Machine-learning estimates, not calculations

Vacancy-mediated lanthanum diffusion on the zinc sublattice in ZnS (F-43m, #216) (zinc-blende, q=-1) was studied in ML-estimated r²SCAN, where its migration barrier equals 1.8 eV.

The complex formed by a substitutional fluorine impurity at the silicon site and interstitial vanadium in 3C-SiC (F-43m, #216) was studied in estimated HSE, where its binding energy ((F_Si-vanadium_i)[+2] formed from F_Si[+1] + vanadium_i[+1], positive means attraction) equals 2.4 eV.

Fe on Si's site next to La on Si's site in beta-Si3N4 (P63/m) was studied in estimated HSE (remark: shallow levels aren't counted), where its (-1/-2) thermodynamic transition level above the valence band edge equals 2.24 eV.

The complex formed by interstitial chlorine and interstitial vanadium in c-Si was studied in ML-predicted HSE, where its binding energy (neutral defects, positive means attraction) equals 1.41 eV.